Surrogate-model predictions

[ML-r²SCAN+rVV10] YIr2(110)/Ti2AlN(0001) junction: interfacial work of separation = 5.13 J/m2
[ML-r²SCAN+rVV10] Pnma PdSi(111) on Pmmn CuTe(001): interfacial work of separation = 0.81 J/m2
[ML-r²SCAN+rVV10] MnIr(110)/NaMgF3(101) junction (remark: this method failed a lab check: work of separation): interfacial work of separation = 0.85 J/m2
[ML-r²SCAN+rVV10] LaMg3(100)/B6O(01-12) junction (remark: this method failed a lab check: work of separation): interfacial work of separation = 3.23 J/m2
[ML-r²SCAN+rVV10] Ba3TiS5(001)/ZrOS(100) junction: interfacial work of separation = 1.56 J/m2
[ML-r²SCAN+rVV10] Th(110)/SrCaGe(100) junction (remark: this method failed a lab check: work of separation): interfacial work of separation = 1.24 J/m2
[ML-r²SCAN+rVV10] Ni3S2(10-11)/MoP(10-11) junction: interfacial work of separation = 2.29 J/m2
[ML-r²SCAN+rVV10] P4/mbm V3B2(201) on Pnma SrSnO3(001) (remark: this method failed a lab check: work of separation): interfacial work of separation = 3.56 J/m2
[ML-r²SCAN+rVV10] BaAg5(11-21)/Al(111) junction: interfacial work of separation = 1.76 J/m2
[ML-r²SCAN+rVV10] HfB2(11-20)/Nb3Sn(100) junction: interfacial work of separation = 4.75 J/m2
[ML-r²SCAN+rVV10] Ti2AlC(0001)/Ba2PbO4(001) junction (remark: this method failed a lab check: work of separation): interfacial work of separation = 4.35 J/m2
[ML-r²SCAN+rVV10] Nb5Se4(110)/HfSiS(001) junction: interfacial work of separation = 0.75 J/m2
[ML-r²SCAN+rVV10] CaZnF4(112)/Er2O2Se(0001) junction: interfacial work of separation = 1.44 J/m2
[ML-r²SCAN+rVV10] ScAs(100)/Cu2CdSiTe4(001) junction (remark: this method failed a lab check: work of separation): interfacial work of separation = 0.61 J/m2
[ML-r²SCAN+rVV10] R-3c Ni3C(10-14) on Fddd InOF(011) (remark: this method failed a lab check: work of separation): interfacial work of separation = 1.75 J/m2
[ML-r²SCAN+rVV10] Pm-3m LaSn3(100) on P21/m TaSe3(10-2): interfacial work of separation = 1.34 J/m2